Estimates, from a fitted model

For each compound: ML-estimated heat conductivity [W/(m K)]; ML-estimated elastic modulus E [GPa]; ML-estimated highest phonon frequency [wavenumbers]
SnAlTe3 0.67 35 350
Cu3NbS3.62Se0.38 3.00 64 440
Fe3Y2Se6 1.83 59 260
Rh2CF10 2.26 39 1100
Cmcm BiKSCl2 0.67 30 300
Cu3NbS3.96Se0.04 3.89 62 430
Ca0.9Fe0.1F2.055 3.42 100 460
Ca3Al6F2O11 4.36 170 870